ML estimates for possibly hypothetical materials:

When the (100) face of zirconia (Fm-3m, cubic) (from the bulk band edges) is calculated with ML-DFT-r2SCAN, the E_vac − E_VBM is 7.38 eV.